| compound | space group | functional | interband contribution to ε$_2$ at 5 eV |
|---|---|---|---|
| Zr$_2$Fe$_3$Ge$_4$ | Cmce | ML-DFT (r2SCAN) | 12.5 |
| TiCu$_2$Ge$_2$ | I4/mmm | ML-DFT (r2SCAN) | 10.5 |
| Sc$_4$Y$_7$Ge$_6$ | Im-3m | ML-DFT (r2SCAN) | 8.5 |
| CaLa$_3$W$_6$Au$_2$ | P4/mmm | ML-DFT (r2SCAN) | 9.5 |